Machine-learning estimates, not calculations

BiFeO3(11-20) [R3c] with a GaN(11-20) [P6_3mc] overlayer
functional: surrogate r2SCAN+rVV10
work of separation: 1.8 J/m²

P6/mmm YCo5(11-21) on P4mm PbTiO3(100)
functional: surrogate r2SCAN+rVV10
remark: this method failed a lab check: work of separation
work of separation: 2.1 J/m²

I4/mcm Ta2Ni(110) on P63mc MgTe(10-10)
functional: surrogate r2SCAN+rVV10
remark: this method failed a lab check: work of separation
work of separation: 2.3 J/m²

ZnSnAs2(110) [I-42d] with a MnBi(10-10) [P6_3/mmc] overlayer
functional: surrogate r2SCAN+rVV10
remark: this method failed a lab check: work of separation
work of separation: 1.3 J/m²

CdSnAs2(110) [I-42d] with a BaAg5(10-10) [P6/mmm] overlayer
functional: surrogate r2SCAN+rVV10
remark: this method failed a lab check: work of separation
work of separation: 1.6 J/m²

I4/mmm WSi2(001) on Im-3m W(110)
functional: surrogate r2SCAN+rVV10
work of separation: 4.8 J/m²

BiGaO3(100) [Pcca] with a Rh2O3(100) [Pbcn] overlayer
functional: surrogate r2SCAN+rVV10
work of separation: 1.6 J/m²

La(001) on WO3(010)
functional: surrogate r2SCAN+rVV10
remark: this method failed a lab check: a work of adhesion's change between two substrates
work of separation: 3.3 J/m²

Pm-3m Ni3Ge(111) on I4/mcm Ta2Ni(110)
functional: surrogate r2SCAN+rVV10
work of separation: 5.3 J/m²

SrF2(111) [Fm-3m] with a TiRe(110) [Pm-3m] overlayer
functional: surrogate r2SCAN+rVV10
remark: this method failed a lab check: work of separation
work of separation: 0.6 J/m²

Li2O(111) [Fm-3m] with a MgAu(100) [Pm-3m] overlayer
functional: surrogate r2SCAN+rVV10
remark: this method failed a lab check: work of separation
work of separation: 0.6 J/m²

P4/mbm Nb3B2(110) on Fm-3m Pd(110)
functional: surrogate r2SCAN+rVV10
work of separation: 4.8 J/m²

Ni2In3(01-11) [P-3m1] with a VP(10-10) [P6_3/mmc] overlayer
functional: surrogate r2SCAN+rVV10
work of separation: 1.9 J/m²

CrI3(0001) [R-3] with a Ca3GeO(110) [Imma] overlayer
functional: surrogate r2SCAN+rVV10
work of separation: 0.7 J/m²

Mg2Sn(110) [Fm-3m] with an Ir3Si(101) [I4/mcm] overlayer
functional: surrogate r2SCAN+rVV10
remark: this method failed a lab check: work of separation
work of separation: 2.9 J/m²

CdBr2(0001) [P6_3mc] with an Ag(110) [Fm-3m] overlayer
functional: surrogate r2SCAN+rVV10
remark: this method failed a lab check: work of separation
work of separation: 0.4 J/m²

MgAl2O4(111) [Fd-3m] with a NbSb2(001) [C2/m] overlayer
functional: surrogate r2SCAN+rVV10
remark: this method failed a lab check: work of separation
work of separation: 2.3 J/m²

Sr2ZnN2(110) [I4/mmm] with a CoPt(001) [P4/mmm] overlayer
functional: surrogate r2SCAN+rVV10
remark: this method failed a lab check: work of separation
work of separation: 2.3 J/m²

WSi2(001) [I4/mmm] with a Pd3B(110) [Pnma] overlayer
functional: surrogate r2SCAN+rVV10
work of separation: 3.8 J/m²

Ru(0001) on anatase-type TiO2(101)
functional: surrogate r2SCAN+rVV10
remark: this method failed a lab check: a work of adhesion's change between two substrates
work of separation: 1.4 J/m²

Bi(01-12) [R-3m] with a Hf2S(0001) [P6_3/mmc] overlayer
functional: surrogate r2SCAN+rVV10
work of separation: 2.6 J/m²

Nb(100) [Im-3m] with a Pt2Ge(10-10) [P-62m] overlayer
functional: surrogate r2SCAN+rVV10
work of separation: 4.8 J/m²

RuGa2(111) [Fddd] with a TiC(100) [Fm-3m] overlayer
functional: surrogate r2SCAN+rVV10
remark: this method failed a lab check: work of separation
work of separation: 2 J/m²

Pm-3m LaZn(110) on P63/mmc MgMoN2(0001)
functional: surrogate r2SCAN+rVV10
remark: this method failed a lab check: work of separation
work of separation: 2.5 J/m²

Pm-3m ScAl3(111) on Ibam SiS2(100)
functional: surrogate r2SCAN+rVV10
remark: this method failed a lab check: work of separation
work of separation: 0.3 J/m²

CdS(10-10) [P6_3mc] with a Pd(110) [Fm-3m] overlayer
functional: surrogate r2SCAN+rVV10
remark: this method failed a lab check: work of separation
work of separation: 1.8 J/m²

P63/mmc NbSe2(0001) on C2/m TaSb2(20-1)
functional: surrogate r2SCAN+rVV10
work of separation: 0.6 J/m²

GeAsSe(001) [Pnna] with a Pd4Se(001) [P-42_1c] overlayer
functional: surrogate r2SCAN+rVV10
remark: this method failed a lab check: work of separation
work of separation: 1.7 J/m²

NiF2(100) [P4_2/mnm] with an YSi(001) [Cmcm] overlayer
functional: surrogate r2SCAN+rVV10
remark: this method failed a lab check: work of separation
work of separation: 1 J/m²

Ta(100) [Im-3m] with a Fe2B(211) [I4/mcm] overlayer
functional: surrogate r2SCAN+rVV10
work of separation: 4.9 J/m²

P2/c MgWO4(010) on Pnma Sr3GeO(100)
functional: surrogate r2SCAN+rVV10
work of separation: 0.9 J/m²

Sc(0001) on MoN(10−11)
functional: surrogate r2SCAN+rVV10
remark: this method has passed no lab check, and failed one on pairs that react
work of separation: 4.1 J/m²